Surrogate-model predictions

With ML-predicted DFT-HSE06, we obtain for interstitial Cu next to interstitial H in monoclinic HfO2 in P21/c a pair binding energy (energy released on pairing) for Cu_i⁻¹ + H_i⁻¹ ⇌ (Cu_i–H_i)⁻² of 0.15 eV.

With ML-DFT-HSE06, we obtain for Al on Si's site next to In on Si's site in 4H-SiC in P63mc a pair binding energy (energy released on pairing) for neutral pair from neutral constituents of 0.32 eV.

Calculations on a carbon–vacancy defect pair (C_Ga–V_Ga) in monoclinic Ga2O3 with ML-predicted DFT-HSE06 yield a pair binding energy (energy released on pairing) for neutral pair from neutral constituents of 4.13 eV.

With surrogate DFT-r2SCAN, we obtain for arsenic interstitial migration in anatase O2Ti (1- charge state) a migration barrier of 1.02 eV.

With estimated DFT-HSE06, we obtain for tungsten interstitial migration in corundum Al2O3 (4+ charge state) a migration barrier of 4.12 eV.

Calculations on zirconium interstitial migration in diamond-cubic Si (neutral charge state) with ML-estimated DFT-r2SCAN yield a migration barrier of 2.28 eV.

Calculations on a nitrogen–potassium defect pair (N_O–K_i) in wurtzite OZn with ML-predicted DFT-HSE06 (remark: shallow levels aren't counted) yield a (+1/+4) thermodynamic transition level above the valence band edge of 0.09 eV.

Calculations on a cobalt–platinum defect pair (Co_Ge–Pt_Ge) in zinc-blende GeSi in No. 216 (long-range-ordered alloy) with surrogate DFT-HSE06 yield a pair binding energy (energy released on pairing) for Fermi level at the valence band maximum of 0.25 eV.

Calculations on a scandium–potassium defect pair (Sc_Ga–K_i) in wurtzite GaN with ML-DFT-HSE06 yield a pair binding energy (energy released on pairing) for Sc_Ga⁰ + K_i⁺¹ ⇌ (Sc_Ga–K_i)⁺¹ of 0.15 eV.

Calculations on helium interstitial migration in fcc Ir with ML-estimated DFT-r2SCAN yield a migration barrier of 0.39 eV.

Calculations on F on O's site next to Si on Zr's site in HfZrO4 in Pc (an ordered alloy) with estimated DFT-HSE06 yield a pair binding energy (energy released on pairing) for F_O⁺¹ + Si_Zr⁰ ⇌ (F_O–Si_Zr)⁺¹ of 0.52 eV.

Calculations on a gallium–hafnium defect pair (Ga_O–Hf_Zr) in monoclinic O2Zr with ML-DFT-HSE06 (remark: shallow levels aren't counted) yield a (−2/−1) thermodynamic transition level above the valence band edge of 4.06 eV.